Surrogate-model predictions

formula; symmetry; system; functional; result
4H-SiC; -; nearest-neighbour pair of Co on the Si sublattice and a single Ga atom replacing Si; estimated HSE06; complex binding energy for total charge -1 0.1 eV
alpha-quartz SiO2; P3221; Cd_Si-V_O complex; estimated HSE06; fixed-charge binding energy for Cd_Si(0) + v_O(+2) → Cd_Si–v_O(+2) 2.92 eV
polar orthorhombic HfO2; -; substitutional C on the Hf sublattice next to substitutional Ta on the Hf sublattice; estimated HSE06; complex binding energy for total charge -4 1.01 eV